* V₆InAg₇PtF₂₄ in R3̄: ML-r2SCAN (remark: without LO-TO splitting) ω_max(Γ) 536 cm-1
* Li₄Al₃Ti₃Nb₅O₂₅ in Cm: ML-r2SCAN (remark: without LO-TO splitting) ω_max(Γ) 939 cm-1
* SrTi₃Fe₄O₁₃ in Imm2: ML-r2SCAN (remark: without LO-TO splitting) ω_max(Γ) 787 cm-1
* BeHgTe2 in I-42d: ML-r2SCAN+rVV10 (remark: without LO-TO splitting) ω_max(Γ) 455 cm-1
* RbAcMo₂O₈ in P4/nnc: ML-r2SCAN (remark: without LO-TO splitting) ω_max(Γ) 940 cm-1
* BaLa3As3S in Cmcm: ML-r2SCAN (remark: without LO-TO splitting) ω_max(Γ) 230 cm-1
* K2LaBr5 in Pnma: ML-r2SCAN+rVV10 (remark: without LO-TO splitting) ω_max(Γ) 174 cm-1
* LiPdGaF₆ in P3̄1c: ML-r2SCAN (remark: without LO-TO splitting) ω_max(Γ) 571 cm-1
* Sr₃HgTi₄O₁₂ in P2₁2₁2: ML-r2SCANh (remark: without LO-TO splitting) ω_max(Γ) 855 cm-1
* Sc₂SnSbF₁₅ in I2₁2₁2₁: ML-r2SCAN (remark: without LO-TO splitting) ω_max(Γ) 711 cm-1
* RbFeI₃ in C2/c: ML-r2SCAN+U+rVV10 (remark: without LO-TO splitting) ω_max(Γ) 182 cm-1
* Rb₆Li₅In₂P₇ in P6₃/mmc: ML-r2SCAN+rVV10 (remark: without LO-TO splitting) ω_max(Γ) 468 cm-1
* BaGaTi4O3N5 in Cmc21: ML-r2SCAN (remark: without LO-TO splitting) ω_max(Γ) 862 cm-1
* Zr₃Ta₂PN₉ in P1: ML-r2SCAN (remark: without LO-TO splitting) ω_max(Γ) 930 cm-1
* ZrGa₄PtPb₂O₁₄ in P1: ML-r2SCANh (remark: without LO-TO splitting) ω_max(Γ) 743 cm-1
* SrZn₃Ga₄Si₄N₁₂ in Cc: ML-r2SCAN (remark: without LO-TO splitting) ω_max(Γ) 935 cm-1